{"compound": "Ga3IrPr8", "space_group": "P6_3mc, no. 186", "method": "ML-r2SCAN", "longitudinal sound speed [km/s]": 3.13}
{"compound": "BaCaTe2", "space_group": "R-3m", "method": "ML-r2SCAN+rVV10", "longitudinal sound speed [km/s]": 3.68}
{"compound": "Ti4Hf3CeC8", "space_group": "P-6, no. 174", "method": "ML-r2SCAN", "longitudinal sound speed [km/s]": 7.22}
{"compound": "Ir3LaP2", "space_group": "C2/m, no. 12", "method": "ML-r2SCAN", "longitudinal sound speed [km/s]": 4.98}